IrBi₄CsCl₄F₁₃ (P1̄), at a temperature of 300 K by ML-DFT (r2SCAN) -> κ$_L$ 0.78 W/(m K)
C$_{12}$H$_{10}$MnN$_2$O$_6$ (#15), calculated at 300 K by ML-DFT (r2SCAN) -> κ$_L$ 2.10 W/(m K)